Formula; Space group; System; Theory; Heat capacity weighted anharmonic linewidth percent of frequency
Dy₂O₂CN₂; Cmm2; calculated at 300 K; ML-r2SCAN; 2.07
PbAs2Se4; C2/m; at 300 K; ML-r2SCAN+rVV10; 6.18